Compound	Symmetry	Method	Permittivity at 633 nm (ε1)
Zr$_{2}$AuC	Cmcm, No. 63	ML-r2SCAN	3.0
La$_{3}$Au$_{8}$Ga$_{3}$	C2/m, No. 12	ML-r2SCAN	-7.3
La$_{4}$SiPS$_{2}$	P2/m, No. 10	ML-r2SCAN+rVV10	4.5
Hf5Nb6Bi2Mo7	P4/mmm	ML-r2SCAN	2.8
Nb3AgBiSe7	P-6m2	ML-r2SCAN	12.0
Hf6SnCo5	C2/m	ML-r2SCAN	8.6
Al2Ru	Immm	ML-r2SCAN	15.6
Ga$_{9}$Zn$_{2}$Sn	P4/mmm, No. 123	ML-r2SCAN	-49.6
BeGe$_{5}$Sb$_{2}$	P-4m2, No. 115	ML-r2SCAN	14.9
Sr$_{3}$Ga$_{8}$Ru$_{3}$	Fm-3m, No. 225	ML-r2SCAN	4.5
Ac$_{4}$Se$_{2}$S	R-3m, No. 166	ML-r2SCAN+rVV10	-3.4
VCr$_{2}$Si$_{2}$Mo$_{3}$	Cm, No. 8	ML-r2SCAN	7.0
Mn$_{2}$Si$_{2}$Mo$_{5}$Rh$_{8}$Se$_{4}$	I-4, No. 82	ML-r2SCAN	13.1
Sc$_{10}$NiIrRu$_{8}$	P4/mmm, No. 123	ML-r2SCAN	1.5
Ag$_{2}$In$_{3}$Bi$_{4}$	C2/m, No. 12	ML-r2SCAN+rVV10	-20.0
Ca$_{7}$Ag$_{3}$N$_{2}$	Cmmm, No. 65	ML-r2SCAN+rVV10	2.8
Y$_{2}$ScHfN$_{4}$	P2/m, No. 10	ML-r2SCAN	1.6
Pd8Ta2Sb	C2/m	ML-r2SCAN	4.1
Ni2PdSeS2	P-3m1	ML-r2SCAN+rVV10	-4.1
Sc$_{2}$Mg$_{2}$AgAu$_{2}$Zn	P-4m2, No. 115	ML-r2SCAN	-6.1
monoclinic Ag18 Ca2 Er1 La3	Cc	ML-r2SCAN	-10.7
Ca$_{2}$CoCu$_{3}$Sn$_{4}$	P2$_{1}$/m, No. 11	ML-r2SCAN	-5.5
La2PtTe	R3m	ML-r2SCAN+rVV10	2.4
Ti$_{2}$AlSi$_{4}$Ge$_{3}$W$_{2}$	Pmmm, No. 47	ML-r2SCAN	17.4
La$_{3}$Sc$_{4}$Ir$_{4}$	Pmmm, No. 47	ML-r2SCAN	0.6
Ca4Fe	I4/m	ML-r2SCAN	-7.1
Al$_{2}$NbSr	P4/mmm, No. 123	ML-r2SCAN	2.2
Y$_{2}$CaRh$_{5}$Si$_{2}$	P4/mbm, No. 127	ML-r2SCAN	-2.3
Rh5IrIn6	P2/m	ML-r2SCAN	-0.1
Zn2Si2O7	Fd-3m	ML-r2SCAN	0.9
PrAu3B2	C2	ML-r2SCAN	0.7
Hf$_{2}$YIn$_{9}$	P4/mmm, No. 123	ML-r2SCAN	-7.0